Estimates for ideal, clean interfaces

{"formula": "V2GaC (0001) (P63/mmc)/LaSb (100) (Fm-3m)", "xc": "estimated r2SCAN+rVV10", "work of separation per unit area [J/m²]": 2.51}
{"formula": "Pm-3m TiRu(100) on Pnnm FeAs2(101)", "xc": "estimated r2SCAN+rVV10", "remark": "this method failed a lab check: work of separation", "work of separation per unit area [J/m²]": 4}
{"formula": "Nb4O5 (100) (P42/nmc)/PrCuS2 (001) (P21/c)", "xc": "estimated r2SCAN+rVV10", "remark": "this method failed a lab check: work of separation", "work of separation per unit area [J/m²]": 2.08}
{"formula": "FeNi (101) (P4/mmm)/TiB2 (10-11) (P6/mmm)", "xc": "estimated r2SCAN+rVV10", "work of separation per unit area [J/m²]": 4.5}
{"formula": "ErAs (100) (Fm-3m)/Ba2MgWO6 (100) (Fm-3m)", "xc": "estimated r2SCAN+rVV10", "remark": "this method failed a lab check: work of separation", "work of separation per unit area [J/m²]": 1.81}
{"formula": "PdGa (100) (P213)/Zr3Al3C5 (0001) (P63/mmc)", "xc": "estimated r2SCAN+rVV10", "work of separation per unit area [J/m²]": 2.45}
{"formula": "Pm-3m ErMg(111) on R3m InSe(0001)", "xc": "estimated r2SCAN+rVV10", "remark": "this method failed a lab check: work of separation", "work of separation per unit area [J/m²]": 2.43}
{"formula": "Mo2C (010) (Pbcn)/Ti5Al2C3 (0001) (R-3m)", "xc": "estimated r2SCAN+rVV10", "work of separation per unit area [J/m²]": 4.72}
{"formula": "Li2O (111)/Sr (001) interface", "xc": "estimated r2SCAN+rVV10", "remark": "this method failed a lab check: a work of adhesion's change between two substrates", "interface separation energy [J/m²]": 0.27}
{"formula": "ScAl3 (111) (Pm-3m)/TaSi2 (0001) (P6422)", "xc": "estimated r2SCAN+rVV10", "work of separation per unit area [J/m²]": 3.4}
{"formula": "Ir3Si (001) (I4/mcm)/NaMgF3 (010) (Pnma)", "xc": "estimated r2SCAN+rVV10", "remark": "this method failed a lab check: work of separation", "work of separation per unit area [J/m²]": 0.83}
{"formula": "P63/mmc MoS2(0001) on P4mm PbTiO3(100)", "xc": "estimated r2SCAN+rVV10", "work of separation per unit area [J/m²]": 0.57}